Approximate values from a learned model for materials that may not exist (not first-principles results).

When glaserite-type K₃ErV₂O₈ [P3̄m1, trigonal] is calculated with ML-DFT-r2SCAN, the hole density-of-states effective mass is 10 mₑ. We ran ML-DFT-r2SCAN on CePdS₃ [P2₁/m, monoclinic] and found that its K is 67 GPa. We ran ML-r2SCAN+rVV10 on Ba₃Ge₂Sb₄ [C2/c, monoclinic] and found that its phonon free energy at 298 K is -63 meV per atom. We ran ML-DFT-r2SCAN on HoMoB₄ [Pbam, orthorhombic] and found that its ratio of bulk to shear moduli (K/G) is 1.10.